Estimates from a network trained on simulations for materials that may not exist (not first-principles results):

ML-DFT (r2SCAN) gives Zn3ScGaO6 in No. 160 a mean sound velocity v_m of 3.68 km s⁻¹.
ML-DFT (r2SCAN) gives MnW6S8 in R-3 a mean sound velocity v_m of 2.30 km s⁻¹.
ML-DFT (r2SCAN) gives Ca2ScZn3 in No. 160 a mean sound velocity v_m of 2.99 km s⁻¹.
ML-DFT (r2SCAN) predicts that CaSc4Zn5 in No. 123 has a mean sound velocity v_m of 3.40 km s⁻¹.
ML-DFT (r2SCAN) predicts that Nb3Al2B in No. 213 has a mean sound velocity v_m of 4.79 km s⁻¹.
ML-DFT (r2SCAN) gives SrBeF4 in I41/amd a mean sound velocity v_m of 3.03 km s⁻¹.
ML-DFT (r2SCAN) predicts that K2Zr(BrO3)6 in No. 195 has a mean sound velocity v_m of 2.32 km s⁻¹.
ML-DFT (r2SCAN) gives TiAl3 in I4/mmm a mean sound velocity v_m of 5.80 km s⁻¹.
ML-DFT (r2SCAN) gives Tm2Ru12Se7 in No. 174 a mean sound velocity v_m of 3.01 km s⁻¹.
ML-DFT (r2SCAN) predicts that Zr4Fe3Ga16 in No. 2 has a mean sound velocity v_m of 3.15 km s⁻¹.
ML-DFT (r2SCAN) gives SrY2Ru in P4/mmm a mean sound velocity v_m of 2.29 km s⁻¹.
ML-DFT (r2SCAN) gives Nd2PGe2 in No. 127 a mean sound velocity v_m of 2.50 km s⁻¹.
ML-DFT (r2SCAN) predicts that NiZn8 in I4/mmm has a mean sound velocity v_m of 2.34 km s⁻¹.
ML-r²SCAN+U predicts that Ba3ErFe2O9 in No. 156 has a mean sound velocity v_m of 3.43 km s⁻¹.
ML-r²SCAN+U predicts that Ca3PdO6 in No. 146 has a mean sound velocity v_m of 3.67 km s⁻¹.
ML-r²SCAN+rVV10 predicts that RbRhS2 in No. 63 has a mean sound velocity v_m of 2.44 km s⁻¹.
ML-r²SCAN+rVV10 predicts that U4GaSe3 in No. 139 has a mean sound velocity v_m of 2.23 km s⁻¹.
ML-DFT (r2SCAN) predicts that RaSrNbO4 in No. 107 has a mean sound velocity v_m of 3.18 km s⁻¹.
ML-DFT (r2SCAN) predicts that Nb36RhSi23 in Pmm2 has a mean sound velocity v_m of 4.48 km s⁻¹.
ML-r²SCAN+rVV10 gives NiSe2O2 in No. 139 a mean sound velocity v_m of 2.66 km s⁻¹.
ML-DFT (r2SCAN) gives Hf2PtCu in Amm2 a mean sound velocity v_m of 2.02 km s⁻¹.
ML-DFT (r2SCAN) gives Sr3Mg4Ag4 in No. 71 a mean sound velocity v_m of 2.08 km s⁻¹.
ML-DFT (r2SCAN) predicts that GaTi17O36 in Cmmm has a mean sound velocity v_m of 5.24 km s⁻¹.
ML-r²SCAN+rVV10 predicts that La5SnS4 in No. 87 has a mean sound velocity v_m of 2.98 km s⁻¹.